Machine-learning estimates, not calculations

bromellite (BeO), Sb at a site normally held by Be directly beside a single H interstitial by surrogate HSE06 -> binding energy (positive if they attract) (between neutral defects) 4.51 eV
bixbyite In2O3, Sc-on-In substitution directly beside Sc at a site normally held by In by estimated HSE06 -> reaction energy gain for Sc_In(0) + Sc_In(0) → Sc_In–Sc_In(0) 0.04 eV
wurtzite GaN [P63mc], zirconium in place of one gallium atom paired with interstitial gallium by ML-estimated HSE06 -> pair binding energy at total charge +2 -0.03 eV
β-Ga2O3, Hf on Ga's site next to interstitial N by surrogate HSE06 -> binding energy (positive if they attract) (Hf_Ga(+1) + N_i(+1) → Hf_Ga–N_i(+2)) -0.35 eV